Estimated by a model fitted to DFT

Calculations on NbN(100) (Fm3̄m) covered by Y₂BiO₂(103) (I4/mmm) with ML-estimated r2SCAN+rVV10 yield a work of separation of 1.5 J/m².

Calculations on P63/mmc PdTe(10-11) on P21 Te2O5(10-1) with ML-estimated r2SCAN+rVV10 (remark: this method failed a lab check: work of separation) yield a work of separation of 0.5 J/m².

With ML-estimated r2SCAN+rVV10, we obtain for Co₂FeGa(100) (Fm3̄m) covered by HfRu(100) (Pm3̄m) a work of separation of 4.7 J/m².

Calculations on AlN(112̄0) (P6₃mc) covered by GaF₃(011̄2) (R3̄c) with ML-estimated r2SCAN+rVV10 yield a work of separation of 2.4 J/m².

Calculations on PbTiO₃(100) (P4mm) covered by AlInP₂(112) (P4̄m2) [zincblende (110)] with ML-estimated r2SCAN+rVV10 yield a work of separation of 1 J/m².

With ML-estimated r2SCAN+rVV10, we obtain for NiO(100) (Fm3̄m) covered by C(100) (Fd3̄m) a work of separation of 1.9 J/m².

Calculations on PbTe(100) (Fm3̄m) covered by TiSi₂(010) (Cmcm) with ML-estimated r2SCAN+rVV10 (remark: this method failed a lab check: work of separation) yield a work of separation of 1.3 J/m².

Calculations on Pd₃B(110) (Pnma) covered by TaC(100) (Fm3̄m) with ML-estimated r2SCAN+rVV10 yield a work of separation of 2.4 J/m².

With ML-estimated r2SCAN+rVV10, we obtain for BiOCl(001) (P4/nmm) covered by K₃As(101̄1) (P6₃/mmc) a work of separation of 0.5 J/m².

With ML-estimated r2SCAN+rVV10, we obtain for Fd-3m LaRu2(111) on P-3m1 CaMg2N2(0001) (remark: this method failed a lab check: work of separation) a work of separation of 1.4 J/m².

With ML-estimated r2SCAN+rVV10, we obtain for SrTiO₃(110) (Pm3̄m) covered by ScGe₂(010) (Cmcm) (remark: this method failed a lab check: work of separation) a work of separation of 1.5 J/m².

With ML-estimated r2SCAN+rVV10, we obtain for Pm-3n V3Si(110) on Pa-3 RuTe2(100) (remark: this method failed a lab check: work of separation) a work of separation of 3.1 J/m².